# Predictions of a model fitted to DFT

1. Ir2Pd3Pt2 (P-1, No. 2): ML-r2SCAN SOC-corrected cohesive energy 5.00 eV per atom